formula; symmetry; system; theory; remark; (0/-) defect level above the top of the valence band [eV]
In2TcO5; Pnma; In on Tc's site; ML-r2SCAN with HSE06 band edges; further charges may be stable; 0.82